{"formula": "Cd3In2I8", "sg": "C2/m", "xc": "ML-r2SCAN+rVV10 shifted to the HSE06 gap", "ideal solar cell efficiency η (thickness L = 0.5 μm, direct absorption) [%]": 5.3}
{"formula": "AgCo2O4", "sg": "Pmmn", "xc": "ML-r2SCAN+U shifted to the HSE06 gap", "ideal solar cell efficiency η (thickness L = 0.5 μm, direct absorption) [%]": 23.9}
{"formula": "NiPt2F8", "sg": "Pma2", "xc": "ML-r2SCAN+U shifted to the HSE06 gap", "ideal solar cell efficiency η (thickness L = 0.5 μm, direct absorption) [%]": 8.7}
{"formula": "K3Mg2AuO6", "sg": "C2/m", "xc": "ML-r2SCAN shifted to the HSE06 gap", "ideal solar cell efficiency η (thickness L = 0.5 μm, direct absorption) [%]": 0.6}
{"formula": "Tl2CeTiCl6", "sg": "P-1", "xc": "ML-r2SCAN+U+rVV10 shifted to the HSE06 gap", "ideal solar cell efficiency η (thickness L = 0.5 μm, direct absorption) [%]": 2.2}
{"formula": "SbAsO4", "sg": "P-1", "xc": "ML-r2SCAN shifted to the HSE06 gap", "ideal solar cell efficiency η (thickness L = 0.5 μm, direct absorption) [%]": 0.0}
{"formula": "CrScO3", "sg": "R-3", "xc": "ML-r2SCAN shifted to the HSE06 gap", "ideal solar cell efficiency η (thickness L = 0.5 μm, direct absorption) [%]": 0.0}
{"formula": "Mg3Al4Ga2F24", "sg": "P1", "xc": "ML-r2SCAN+rVV10 shifted to the HSE06 gap", "ideal solar cell efficiency η (thickness L = 0.5 μm, direct absorption) [%]": 0.0}
{"formula": "ordered BaTe0.5S0.5", "sg": "R3m", "xc": "ML-r2SCAN+rVV10 shifted to the HSE06 gap", "ideal solar cell efficiency η (thickness L = 0.5 μm, direct absorption) [%]": 6.6}
{"formula": "AlNb3O6", "sg": "P1", "xc": "ML-r2SCAN shifted to the HSE06 gap", "ideal solar cell efficiency η (thickness L = 0.5 μm, direct absorption) [%]": 25.4}
{"formula": "K9BiSb4S16", "sg": "P21212", "xc": "ML-r2SCAN shifted to the HSE06 gap + spin-orbit coupling", "ideal solar cell efficiency η (thickness L = 0.5 μm, direct absorption) [%]": 12.1}
{"formula": "Rb5Cr6H5Se9O10", "sg": "P-3m1", "xc": "ML-r2SCAN shifted to the HSE06 gap", "ideal solar cell efficiency η (thickness L = 0.5 μm, direct absorption) [%]": 16.3}
{"formula": "SrMn(PO4)2", "sg": "C2/m", "xc": "ML-r2SCAN+U shifted to the HSE06 gap", "ideal solar cell efficiency η (thickness L = 0.5 μm, direct absorption) [%]": 1.2}
{"formula": "Mn2BiScO6", "sg": "P1", "xc": "ML-r2SCAN shifted to the HSE06 gap", "ideal solar cell efficiency η (thickness L = 0.5 μm, direct absorption) [%]": 18.9}
{"formula": "ScCrO4", "sg": "Cmcm", "xc": "ML-r2SCAN+U shifted to the HSE06 gap", "ideal solar cell efficiency η (thickness L = 0.5 μm, direct absorption) [%]": 10.3}
{"formula": "Rb6InNi3SbSe10", "sg": "P-1", "xc": "ML-r2SCAN shifted to the HSE06 gap", "ideal solar cell efficiency η (thickness L = 0.5 μm, direct absorption) [%]": 18.6}